{"formula": "amorphous Ga44In44Al12 oxide", "xc": "ML-r2SCAN+rVV10", "remark": "a learned potential made the glass", "density (d) [g/cc]": 5.80}
{"formula": "Ca8MgZn3S3O9", "sg": "Amm2", "case": "(011) surface, from the bulk band edges", "xc": "ML-r2SCAN", "ionization energy [eV]": 4.51}
{"formula": "KZnGaF₆ (11-20) surface", "sg": "P312", "case": "from the bulk band edges", "xc": "ML-r2SCAN", "ionization energy [eV]": 9.12}
{"formula": "amorphous AlNH (atomic ratio Al:N:H = 58:29:13, ρ = 3.070 g/cm³)", "xc": "ML-r2SCAN+rVV10", "remark": "a learned potential made the glass", "per-atom formation energy [eV/atom]": -0.59}
{"formula": "TlAgHgS₃ (0 1 0) surface", "sg": "Cm", "xc": "ML-r2SCAN+rVV10", "surface energy σ [J m-2]": 0.39}
{"formula": "BaNiPdGe2", "sg": "I-4m2", "case": "(112) surface", "xc": "ML-PBEsol", "work function [eV]": 3.45}
{"formula": "Rb₄Zn₃F₁₀", "sg": "Cmce", "xc": "ML-r2SCAN", "bulk modulus B_0 [GPa]": 47.6}
{"formula": "Ba₃Zn₂Cd₄As₆", "sg": "R-3m", "case": "Li(Zn) center, under the most favorable growth conditions for the defect", "xc": "ML-r2SCAN+rVV10 with HSE06 band edges", "remark": "further charges may be stable", "defect formation enthalpy with the Fermi energy at midgap [eV]": -0.30}
{"formula": "a-Nd₀.₆Y₀.₄O₀.₉₁N₀.₃₉/Si₃Ge stack", "xc": "ML-r2SCAN with hybrid band edges", "remark": "a learned potential made the glass; this method failed a lab check; 4f levels left out", "barrier height for electrons going from Si₃Ge to Nd₀.₆Y₀.₄O₀.₉₁N₀.₃₉ [eV]": 1.06}
{"formula": "I4/mcm Mo5Si3(100) on P3121 BaZnO2(10-10)", "xc": "ML-r2SCAN+rVV10", "remark": "this method failed a lab check", "work of separation [J m-2]": 2.42}
{"formula": "amorphous SiAsTeSe (atomic ratio Si:As:Te:Se = 12:36:11:41)", "xc": "an ML model of a learned potential", "mass per unit volume [g/cc]": 4.04}
{"formula": "In₀.₃₁₂₅Ga₀.₆₈₇₅As₀.₆₈₇₅Sb₀.₃₁₂₅/Hg₀.₃₁₂₅Cd₀.₅₆₂₅Mg₀.₁₂₅S heterojunction (substrate: GaSb(001))", "xc": "ML-HSE06+SOC", "remark": "this method failed a lab check", "barrier height for holes going from In₀.₃₁₂₅Ga₀.₆₈₇₅As₀.₆₈₇₅Sb₀.₃₁₂₅ to Hg₀.₃₁₂₅Cd₀.₅₆₂₅Mg₀.₁₂₅S [eV]": 1.30}
{"formula": "AlB₂IrSe₃S₃", "sg": "P-4", "xc": "ML-DD-r2SCANH with spin-orbit coupling", "estimated bandgap [eV]": 2.19}
{"formula": "interface between Mo (110) and calcium hexaboride-type LaB₆ (111)", "xc": "ML-r2SCAN+rVV10", "remark": "this method failed a lab check", "work of separation [J m-2]": 3.20}
{"formula": "Fm-3m TiN(100) on P-3m1 CaZn2As2(0001), fit 2", "xc": "ML-r2SCAN+rVV10 with HSE06 band edges", "remark": "this method failed a lab check", "φ_Bn [eV]": 0.52}
{"formula": "SbRhSe", "sg": "P2₁3", "case": "V(Se) center", "xc": "ML-DD-RSH-CAM", "remark": "further charges may be stable", "(1+/0) charge transition level above the VBM [eV]": 0.33}